Output of a DFT surrogate for known or invented materials (not calculations):

Within ML-r2SCAN, the (101) surface of Be(OH)2 (P212121) (from the bulk band edges) is found to have a valence band maximum below the vacuum level of 7.44 eV. CaGa7 (C2/m) was studied in ML-r2SCAN, where its plasma frequency ω_p equals 5.51 eV.